formula	symmetry	theory	remark	result
vanadium molybdenum dysprosium oxide (VMoDyO₅)	C2/c, no. 15	ML-HSE06	4f levels left out	predicted direct gap Eg^dir 1.4 eV
Ca₃Zr₈ScCu₃Ge	Fm3̄m, no. 225	ML-r²SCAN	-	F_vib(298 K) -34 meV per atom